A fitted model's guesses for possibly hypothetical materials.

ML-DFT-r2SCAN run on Cs5Ca7Sc2TeNO14 (space group C2/m) finished: mean electron effective mass = 1.1 m_e